Estimates, from a fitted model

For each compound: ML-estimated enthalpy of formation [eV per atom]; ML-estimated Debye characteristic temperature [kelvins]
PrCu4Os | -0.09 262
NiSn2 | -0.24 243
Al8W3C2O14 | -2.55 563
K2Mg3Br2Cl6 | -2.16 231
Al22W5 | -0.18 519
Co5Pd4 | -0.03 370
Ni3O4 | -1.12 524
CaCeO3 | -3.56 452
Zr12Ni4Fe2Pb3 | -0.42 272
AuSI0.96Cl0.04 | 0.01 118
V7Ni | -0.10 423
GaSeI7 | -0.26 103
AuPt4 | 0.05 223
SnAs2O6F2 | -1.74 323
SrY2CuO5 | -3.08 450
Cs3TiV4In3O18 | -2.41 357
Tl2AgBi3S8 | -0.29 167
NiBi2 | -0.02 158
NbTeNi2 | -0.35 216
Rb2NaCeF6 | -3.56 286
Ga4Ni | -0.25 331
NdLi4Al8 | -0.27 495
CuPt3 | -0.07 276
ClH2NaO (space group Pm-3m) | -1.47 335
Be5Ni | -0.23 883
Ce0.6La0.4O1.85 | -3.79 426
C(AsO2)2 (space group P42/mbc) | -1.18 223
Co15Al26 | -0.44 586
Al2FePt | -0.69 421
Co2Pt2O7 | -0.88 411
Zr14Ag51 | -0.09 245
BrHo3O4 | -3.70 317